Machine-learning estimates, not calculations

Compound	Theory	Remark	Work of interfacial separation [J/m2]
Pnma Ir3Si4(100) on I4/mmm Ba2ZrO4(001)	ML-predicted r²SCAN+rVV10	this method failed a lab check: work of separation	1.01
cubic SrTiO3(110)/rhombohedral CsICl2(01-12) junction	ML-predicted r²SCAN+rVV10	-	0.42
hexagonal Ru(0001)/cubic RuSi(110) junction	ML-predicted r²SCAN+rVV10	this method failed a lab check: work of separation	4.47
trigonal TiS2(0001)/hexagonal AlN(0001)A junction	ML-predicted r²SCAN+rVV10	-	1.62
hexagonal Co(0001)/orthorhombic CrB(021) junction	ML-predicted r²SCAN+rVV10	-	5.54
tetragonal MoSi2(110)/B32 LiGa(111) junction	ML-predicted r²SCAN+rVV10	-	1.8
fcc Cu(110)/cubic ZrB12(100) junction	ML-predicted r²SCAN+rVV10	-	3.35
tetragonal Dy2O2Te(103)/monoclinic MgGeO3(110) junction	ML-predicted r²SCAN+rVV10	-	1.08